Values estimated by a neural network for real and hypothetical materials (not first-principles results)

Crystal & Space group & Functional & Interband ε2 (1.25 eV) \\
\hline
AgGa$_{6}$Y & P4/mmm & ML-r²SCAN & 44.0 \\
In$_{3}$AlSrKAs$_{4}$ & P-4m2 & ML-r²SCAN & 2.76 \\